Machine-learning estimates, not calculations

monoclinic ZrO2 [P21/c], Cl on O's site next to Si on O's site
functional: estimated HSE06
remark: shallow levels aren't counted
ε(1-/2-) − Ev: 5.1 eV

monoclinic HfO2 [P2_1/c, #14], defect pair of a Mn-on-Hf substitution and a B-on-Hf substitution (Mn_Hf–B_Hf)
functional: surrogate HSE06
remark: shallow levels aren't counted
ε(1+/0) − Ev: 0.94 eV

c-Si, defect pair of a Ni interstitial defect and a Mn interstitial defect (Ni_i–Mn_i)
functional: ML-predicted HSE06
remark: shallow levels aren't counted
ε(1+/0) − Ev: 0.94 eV

2H-AlN, defect pair of a vacant N site and a N-on-Al antisite (Va_N–N_Al)
functional: estimated HSE06
remark: shallow levels aren't counted
ε(3+/2+) − Ev: 0.52 eV